Estimated by a model fitted to DFT

According to ML-estimated HSE06 hybrid DFT, the Sr_Ga–P_Ga center in β-gallium oxide (C2/m, no. 12) (remark: shallow levels aren't counted) has a (1+/1−) transition level above the valence band of 4 eV.
At the ML-estimated HSE06 hybrid DFT level, As on O's site next to C on O's site in α-Al2O3 (R-3c) (remark: shallow levels aren't counted) shows a (5+/3+) transition level above the valence band of 1.28 eV.